Estimates, from a fitted model

# ML-estimated band gap [eV]; ML-estimated Young modulus [GPa]; ML-estimated modulus of compression [GPa]; ML-estimated atomic volume [Å³]
KZn0.22W1.78O6: 3.4, 88, 73, 14.32
Cr1.84Cu0.16O3 [No. 167]: 2.3, 241, 207, 9.67
SbBr3Cl8: 2.1, 10.9, 8.3, 30.8
Er2BeSe4: 2.1, 70, 64, 24.4
In2TiLi2S6: 2.0, 56, 42.2, 20.8
KSbTe2: 0.50, 33.5, 24.1, 35.5
TcH4NSe4: 1.4, 21.4, 16.1, 17.34
SrBaSiS4: 4.1, 47.8, 37.7, 25.4
Tl0.8In0.95Sn0.05Se2 [No. 140]: 1.6, 34.9, 24.5, 28.1
CuBaFO: 3.1, 58, 63, 18.09
Sn3Fe4B3PO16: 2.7, 122, 115, 11.35
Co3K3As7O18: 3.1, 55, 41.7, 14.82
CdSmRbSe3: 2.4, 39.1, 26.8, 30.3
K2Sn3BrO4F5: 3.8, 67, 54, 17.07
Rb2InAgBr6: 2.4, 24.8, 24.4, 32.9
Ga0.5B0.5N [Pnnm]: 4.6, 362, 228, 9.09
Ge0.7Sn0.3Al2Te4: 1.2, 34.3, 25.0, 31.4
Pb0.996O0.488S0.488Cl0.028: 1.4, 48.2, 32.9, 23.3
In0.95Ga0.05As0.56Sb0.44: 0.19, 63, 55, 30.4
KP4FeO12: 3.1, 75, 45.1, 13.35
Zn0.05Ga0.95Sb0.98Te0.02: 0.74, 77, 56, 28.5
ReCaH9: 3.8, 50, 29.4, 9.06
Zr0.97Te0.05Se1.95 [No. 164]: 1.0, 57, 36.0, 25.3
BaMn2S0.1Se2.9: 2.0, 57, 43.6, 25.9
PCl2O: 5.2, 12.7, 8.0, 24.2
CaFeSi1.85Ge0.15O6: 3.2, 145, 121, 11.30
Cs2Se0.48S0.52: 3.0, 16.3, 14.5, 43.1
MoS1.49Se0.51: 1.8, 95, 55, 18.22
CuKSiSe3: 2.2, 34.4, 27.7, 25.4
SrZn1.97Mg0.03P2: 1.7, 111, 67, 20.7
GdSO: 2.5, 118, 102, 17.59
Ho0.95Nd0.05MnO3: 1.3, 186, 173, 11.60